# Predictions of a model fitted to DFT for known or invented materials (not first-principles results)

With ML-r2SCAN, we obtain for the Si₁₅C₁₂N₄(100) surface in I4̄3m an ionization energy of 5.20 eV.

With ML-r2SCAN, we obtain for the (103) surface of PbZnCl4 in I41/a an ionization energy of 7.54 eV.

With ML-r2SCAN+rVV10, we obtain for the (112̄) facet of nacaphite (Na₂Ca(PO₄)F) an ionization energy of 5.50 eV.

With ML-r2SCAN, we obtain for the GaAt₃(131) surface in C2/m an ionization energy of 5.91 eV.